# A fitted model's guesses for materials that may not exist (not simulated directly)

When Sr3Lu4In4O15 in R3 is calculated with ML-DFT (r2SCAN), the universal anisotropy index (5G_V/GR + KV/KR − 6) is 0.195.
We ran ML-DFT (r2SCAN) on Pb3Zr2HfO9 in P3m1 and found that its universal anisotropy index (5G_V/GR + KV/KR − 6) is 2.58.
We ran ML-DFT (r2SCAN) on BaMgRh2F10 in C2/c and found that its universal anisotropy index (5G_V/GR + KV/KR − 6) is 0.93.
We ran ML-DFT (r2SCAN) on NaZnIBr2 in P-1 and found that its universal anisotropy index (5G_V/GR + KV/KR − 6) is 1.43.